Estimates for ideal, clean interfaces

Calculations on the rutile-type RuO2 (101)/fluorite-type PtIn2 (111) interface with ML-predicted r2SCAN+rVV10 yield a work of separation (WoS) of 1.2 J/m².

With ML-predicted r2SCAN+rVV10, we obtain for the orthorhombic LaRh (010)/monoclinic ZnV2O6 (201) interface (remark: this method failed a lab check: work of separation) a work of separation (WoS) of 2.2 J/m².

Calculations on Fm-3m VN(100) on P-3m1 ZrTe2(0001) with ML-predicted r2SCAN+rVV10 yield a work of separation (WoS) of 0.7 J/m².

With ML-predicted r2SCAN+rVV10, we obtain for the Ir (001)/O-terminated delafossite-type PtCoO2 (01−11) interface (remark: this method has passed no lab check, and failed one on pairs that react) an interfacial cleavage energy of 2.9 J/m².

With ML-predicted r2SCAN+rVV10, we obtain for Fm-3m NdSe(100) on Fm-3m PbSe(110) (remark: this method failed a lab check: work of separation) a work of separation (WoS) of 0.9 J/m².

Calculations on the orthorhombic RuB2 (110)/tetragonal BaO2 (001) interface with ML-predicted r2SCAN+rVV10 (remark: this method failed a lab check: work of separation) yield a work of separation (WoS) of 2.9 J/m².

With ML-predicted r2SCAN+rVV10, we obtain for P4/mmm NbRu(101) on F-43m AlSb(100) (remark: this method failed a lab check: work of separation) a work of separation (WoS) of 2.6 J/m².

Calculations on the hexagonal Nb2AlC (0001)/cubic V3Ge (111) interface with ML-predicted r2SCAN+rVV10 yield a work of separation (WoS) of 4.3 J/m².